{"formula": "MoMgRa2O6(111) surface", "sg": "Fm-3m", "xc": "an ML model of the study of adsorption in HSE06+D4 (starting from r2SCAN's structures)", "adsorption energy of H by HSE06+D4 [eV]": -0.21}
{"formula": "MgYLaO4", "sg": "P4122", "xc": "ML-r2SCAN meta-GGA", "formation energy [eV per atom]": -3.40}